Machine-learning estimates, not calculations

Compound  Functional  Remark  Work of separation [J/m²]
rhombohedral Sb₂TeSe₂(0001) grown on cubic GaAs(111)A  ML-predicted r2SCAN+rVV10  -  0.35
Pm-3m BaSnO3(110) on P-43m Cu3TaSe4(110)  ML-predicted r2SCAN+rVV10  -  1.02
P63/mmc Mg(10-10) on I41/a AgTcO4(101)  ML-predicted r2SCAN+rVV10  this method failed a lab check: work of separation  2.84
1T-PtTe₂(0001) grown on tetragonal FePt(001)  ML-predicted r2SCAN+rVV10  -  2.25